These calculated values have been blurred a little, so none is exact.

In the approximate PBE0 description of the Si–Al complex (Si_Y–Al_Y) in bixbyite yttrium oxide, the transition level above valence band (+2/+1) is about 1.45 eV.
Here the transition level above valence band (-2/-3) for the vacancy–F complex (V_O–F_O) in cubic yttrium oxide (remark: at or just beyond a band edge in HSE06) is given by approximate r²SCAN as about 5.2 eV.
Based on approximate r²SCAN, the transition level above valence band (+4/+2) for an oxygen divacancy (V_O–V_O) in tetragonal germanium dioxide (remark: v_O–v_O(+4) may not be converged) is estimated at about 0.0 eV.
For S on O's site next to Zn on Ga's site in β-Ga2O3 (C2/m), the approximate r²SCAN transition level above valence band (+1/-1) is about 0.96 eV.
In the approximate r²SCAN description of the vacancy–N complex (V_Ga–N_As) in gallium arsenide (GaAs), the transition level above valence band (-2/-3) is 0.37 eV.
Evaluating the transition level above valence band (+3/+2) for Si on Y's site next to a vacancy of O in cubic Y2O3 (Ia-3) with approximate r²SCAN gives about 2.65 eV.
Our approximate r²SCAN estimate of the transition level above valence band (0/-1) for the Sb–C complex (Sb_Si–C_Si) in silicon (Si) is 0.84 eV.
When the S–Ge complex (S_O–Ge_Si) in α-quartz silica is treated with approximate r²SCAN, the transition level above valence band (+1/0) is about 0.37 eV.
In approximate r²SCAN, the transition level above valence band (+1/0) associated with As on B's site next to interstitial H in cubic BAs (F-43m) is 1.22 eV.
Approximate HSE06 | the Li–Li complex (Li_Ga–Li_Ga) in gallium nitride (GaN) (remark: the host may rearrange around Li_Ga–Li_Ga(-1)) | transition level above valence band (-1/-3) | about 1.69 eV
Entry for Be on Al's site next to Ge on Al's site in wurtzite AlN (P63mc): approximate PBE0 transition level above valence band (+1/0) = about 0.94 eV.
Q: What is the approximate HSE06 transition level above valence band (+2/+1) for the Ti–Ge complex (Ti_Al–Ge_Al) in aluminum nitride (AlN)? A: 3.59 eV.
In the approximate HSE06 description of Cl on O's site next to a vacancy of O in α-Al2O3 (R-3c) (remark: the host may rearrange around Cl_O–v_O(-1); the host may rearrange around Cl_O–v_O(-2); a lower state of Cl_O–v_O(-2) may be missing), the transition level above valence band (-1/-2) is about 8.06 eV.
Q: What is the approximate r²SCAN transition level above valence band (+1/0) for the H–vacancy complex (H_i–V_B) in cubic boron arsenide (F-43m) (remark: at or just beyond a band edge in HSE06)? A: about -0.04 eV.
[approximate HSE06] The transition level above valence band (+1/0) for the Y–Nb complex (Y_Hf–Nb_Hf) in baddeleyite-type hafnium oxide is 0.48 eV.
Q: What is the approximate PBE0 transition level above valence band (0/-1) for the Hf–Al complex (Hf_Y–Al_Y) in cubic yttrium oxide? A: 5.72 eV.
